Values estimated by a neural network for known or invented materials

Formula	Space group	System	Theory	Remark	Result
Sb2OTe2	C2/m	-	ML-r2SCAN+rVV10 and r2SCAN	-	infrared intensity IIR of the strongest IR-active phonon 1775 km/mol
MoSc2Ba3O9	P-3m1	-	ML-DFT (r2SCAN)	-	cV(298 K) 0.41 J/(g K)
Y6CrO12	R-3	-	ML-r2SCAN shifted to the HSE06 gap	-	linear absorption coefficient (direct transitions, 589 nm) 19 per μm
TaSn3Hf2NaO13	P2_1	chlorine interstitial defect	ML-r2SCAN, against HSE06's band edges	-	min(ET − EV, EC − ET) for the deepest defect level 2.0 eV
In2AuCuS4	Fmm2	molybdenum atom occupying a copper lattice site	ML-r2SCAN with HSE06 band edges	further charges may be stable	(+/0) level's depth below the conduction band minimum 0.3 eV
Bi2Ru6As	P-62m	-	ML-DFT (r2SCAN)	-	cohesive energy 4.7 eV/atom
VKAs2O7	P-1	-	ML-r2SCAN+U	-	estimated derivative of the smallest direct gap with respect to ln V 0.1 eV
CdCa2As2	Cmc2_1	-	ML-r2SCAN+rVV10 and r2SCAN	-	longitudinal g_max 129 mV m/N